According to ML-DFT (r2SCAN), Cd2SbRuO6 (P21/c) has a shear modulus of elasticity of 73 GPa. According to ML-r²SCAN+rVV10 with HSE06 band edges, R-3c AlF3(01-12) on R-3m GaGeTe(0001) has a ΔEv (film relative to the substrate) of -7.25 eV. At the ML-DFT (r2SCAN) level, glassy AlTiOx (Al:Ti = 84:16) (remark: a learned potential made the glass) shows a formation energy per atom (ΔEf) of -3.11 eV atom⁻¹. According to ML-r²SCAN on a learned potential's paths, iridium vacancy hopping in Sc₆Ni₅Ir (Cmmm, No. 65) (path: the easiest) has a migration barrier of 2.54 eV.